Recall that the ML-estimated specific electrical resistance of NaNb3Si3Pt5 is 300 μΩ cm.